Machine-learning estimates, not calculations

cubic indium oxide, Zr(In)–N(i)
functional: ML-estimated hybrid DFT (HSE06)
association energy (neutral pair from neutral constituents, positive = bound): 1.36 eV

hafnium silicate (space group I4_1/amd, #141), Al(Si)–Mo(Si)
functional: ML-estimated hybrid DFT (HSE06)
association energy (Fermi level in the middle of the gap, positive = bound): 0.33 eV